Estimates for ideal, clean interfaces

According to surrogate r2SCAN+rVV10, a tetragonal Th₂N₂Te(103)/cubic SnF₃(110) junction has a work of separation of 1.18 J/m².
At the surrogate r2SCAN+rVV10 level, a B2 TiRe(100)/tetragonal Ba₃TiS₅(001) junction (remark: this method failed a lab check: work of separation) shows a work of separation of 1.55 J/m².
At the surrogate r2SCAN+rVV10 level, an orthorhombic Ni₂Ge(100)/fcc Cu(100) junction shows a work of separation of 2.82 J/m².
At the surrogate r2SCAN+rVV10 level, a tetragonal InGaAs₂(001) [zincblende (100)]/cubic BaSnO₃(100) junction shows a work of separation of 1.46 J/m².
According to surrogate r2SCAN+rVV10, a monoclinic Pd₇Se₂(101̄)/orthorhombic Bi₂GeO₅(100) junction (remark: this method failed a lab check: work of separation) has a work of separation of 1.18 J/m².
At the surrogate r2SCAN+rVV10 level, a hexagonal Hf(0001)/bcc Nb(110) junction shows a work of separation of 4.13 J/m².
According to surrogate r2SCAN+rVV10, an AlB2-type YSi₂(101̄1)/hexagonal ZrNi₃(101̄0) junction has a work of separation of 3.48 J/m².
According to surrogate r2SCAN+rVV10, a bcc Ta(110)/tetragonal Ta₄N₅(001) junction has a work of separation of 3.4 J/m².
According to surrogate r2SCAN+rVV10, P4/mmm CuAu(101) on Pm-3m SrHg(110) has a work of separation of 2.07 J/m².
According to surrogate r2SCAN+rVV10, P41212 Ti5Si4(001) on Pm-3m MgAu(100) has a work of separation of 2.81 J/m².
At the surrogate r2SCAN+rVV10 level, Pnnm CuSe2(010) on Cmcm CrB(111) shows a work of separation of 1.62 J/m².
According to surrogate r2SCAN+rVV10, I4/mmm TiGa3(001) on Pmc21 AlGaN2(100) [wurtzite (11-20)] (remark: this method failed a lab check: work of separation) has a work of separation of 2.89 J/m².
At the surrogate r2SCAN+rVV10 level, a cubic CrN(100)/orthorhombic Sr₃Sn₂O₇(100) junction shows a work of separation of 1.22 J/m².
According to surrogate r2SCAN+rVV10, a L12 NbRh₃(110)/L21 Co₂FeAl(110) junction has a work of separation of 4.57 J/m².
According to surrogate r2SCAN+rVV10, a cubic Nb₃Ge(110)/cubic In₂O₃(110) junction (remark: this method failed a lab check: work of separation) has a work of separation of 3.73 J/m².
According to surrogate r2SCAN+rVV10, Fm-3m PrH2(111) on Pnma Ca3AsN(110) (remark: this method failed a lab check: work of separation) has a work of separation of 0.82 J/m².